Surrogate-model predictions

Formula	Method	Work per unit area to separate the interface into two free surfaces [J/m^2]
orthorhombic silicon disulfide (100)/α-Cr2O3(01-12) junction	ML-estimated r²SCAN+rVV10	0.3
chalcopyrite silver aluminum telluride (110)/hexagonal barium nickelate (10-10) junction	ML-estimated r²SCAN+rVV10	0.33